Source of all values: a machine-learned model estimating the named method's output, not calculations or measurements. Some random noise has been added.

The table lists the ML-estimated HSE pair binding energy (neutral pair from neutral constituents, positive if bound) for a silver atom occupying a germanium lattice site complexed with a zirconium atom occupying a germanium lattice site in zinc blende Si₀.₅Ge₀.₅ (F-43m, cubic, ordered alloy phase) as 0.7 eV.
The ML-estimated r²SCAN prediction for the relaxed separation energy per unit area of TiN(001) in contact with Ru-terminated RuSi(111) across an interface containing H impurities at 1.3e15 cm⁻² (remark: not checked against measurements) is 0.71 J/m².
For interstitial Au next to interstitial Zr in 3C-SiC (F-43m), the pairing energy for neutral pair from neutral constituents (positive means attraction) at the ML-estimated HSE level of theory is 3.42 eV.
Applied to Ta₂O₅(100) coated with Co(0001), with an amount of B equivalent to 0.13 ML at the boundary (remark: this method failed a lab check: a work of adhesion's change between two substrates), ML-estimated r²SCAN+rVV10 gives the relaxed work of adhesion as 1.3 J/m².
We report the ML-estimated HSE binding energy (positive if they attract) (between neutral defects) for the nickel-bromine pair (Ni_La–Br_O) in hexagonal lanthanum sesquioxide (P-3m1, no. 164) as about 1.38 eV.
Modelling 1L-MoTe₂ containing an added Sc atom on top of the layer and the Ta adatom as nearest neighbours with ML-estimated HSE, one finds that the neutral-pair binding energy (positive when the pair is more stable than its separate neutral parts) is 0.30 eV.
With exchange and correlation described by ML-estimated r²SCAN, the segregation energy (final minus initial energy as the dopant leaves the semiconductor interior for the best interface site) for Ti at an interstitial site at an interface site in the Rh₂Si/Si(111) stack (remark: an idealized interface) is -2.7 eV.
The ML-estimated r²SCAN value of the relaxed adhesion energy (work per area to split the interface, minimized over which surface keeps the impurity) for the interface between CuAu(101) and Zr-terminated ZrB₂(0001) containing B at an areal density of 9.0 nm^-2 (remark: not checked against measurements) is 3.2 J/m².
Applied to the vanadium interstitial in the interfacial region of PtSi/Ge(110) (remark: an idealized interface), ML-estimated r²SCAN gives the solute segregation energy (energy with the dopant at its preferred interface site less that with it in the semiconductor) as -2.7 eV.
With the ML-estimated r²SCAN functional, the work of adhesion (energy per area to part the interface into relaxed surfaces, leaving the impurity where the energy is lower) for CuPd(110)/rutile-type GeO₂(110) with a sheet density of 1.9e14 S atoms per cm² between film and substrate (remark: not checked against measurements) works out to 0.5 J/m².
Q: What is the ML-estimated HSE pair binding energy for neutral defects (positive if bound) for the vacancy–rhenium complex (V_Zr–Re_Zr) in monoclinic HfZrO4 (No. 7, ordered alloy structure)? A: 3.0 eV.
ML-estimated r²SCAN+rVV10 interfacial work of separation for Cu(111) on ZnTiO₃(0001) with an amount of N equivalent to 1/2 ML trapped beneath the film (remark: this method failed a lab check: a work of adhesion's change between two substrates): about 0.42 J/m².
Our ML-estimated HSE estimate of the pairing energy for neutral defects (isolated defects minus complex) for Ga on Si's site next to In on Si's site in diamond cubic Si (Fd-3m) is 0.59 eV.
Density functional theory with ML-estimated r²SCAN puts the dopant segregation energy (positive if the dopant prefers the semiconductor interior to every interface site) for C at a site normally held by Si where TiNi₃ (relaxed from COD 1010452) meets Si(111) (remark: an idealized interface) at about -0.46 eV.
The entry for the In(101)-on-VC(110) interface carrying P impurities at 8.3e14 cm⁻² (remark: this method has passed no lab check, and failed one on pairs that react) records the ML-estimated r²SCAN+rVV10 relaxed film-substrate work of separation as 1.0 J/m².
